Estimated by a model fitted to DFT

the ZrPtGe (100)/YMg (110) interface was studied in surrogate r2SCAN+rVV10, where its work per unit area to separate the interface into two free surfaces equals 2.91 J m⁻².
Within surrogate r2SCAN+rVV10, the VN (100)/BaSe (100) interface (remark: this method failed a lab check: work of separation) is found to have a work per unit area to separate the interface into two free surfaces of 0.66 J m⁻².
Within surrogate r2SCAN+rVV10, the Ni₃Sn₄ (001)/CsF (100) interface (remark: this method failed a lab check: work of separation) is found to have a work per unit area to separate the interface into two free surfaces of 0.29 J m⁻².
Within surrogate r2SCAN+rVV10, Fm-3m Al(111) on I41/amd Mo2N(101) is found to have a work per unit area to separate the interface into two free surfaces of 4.51 J m⁻².
Within surrogate r2SCAN+rVV10, R-3c AlF3(0001) on R-3c IrF3(0001) is found to have a work per unit area to separate the interface into two free surfaces of 0.76 J m⁻².
the Ta₄N₅ (100)/MnPt (110) interface was studied in surrogate r2SCAN+rVV10, where its work per unit area to separate the interface into two free surfaces equals 2.78 J m⁻².
Within surrogate r2SCAN+rVV10, the Li₂S (111)/Bi₂Se₃ (0001) interface is found to have a work per unit area to separate the interface into two free surfaces of 0.35 J m⁻².
I4/m CsAgO(110) on Cmc21 Ge2ON2(110) was studied in surrogate r2SCAN+rVV10, where its work per unit area to separate the interface into two free surfaces equals 0.99 J m⁻².